{"compound": "film of tetragonal Y2BiO2(001) on hexagonal Si3N4(10-10)", "method": "ML-r2SCAN+rVV10 with HSE06 band edges", "remark": "this method failed a lab check", "ΦBn [eV]": 3.24}
{"compound": "film of monoclinic Ni3Sn4(001) on cubic BeS(100)", "method": "ML-r2SCAN+rVV10 with HSE06 band edges", "remark": "this method failed a lab check", "ΦBn [eV]": 1.99}